Machine-learning estimates.

According to ML-r2SCAN, a-Al0.15Si0.04As0.1Te0.71 (remark: a learned potential made the glass) has a static dielectric constant ε_0 of 20.8.